At the ML-r²SCAN+rVV10 level, CaSrP (Pmm2, no. 25) shows a reflectance (450 nm) of 29 %.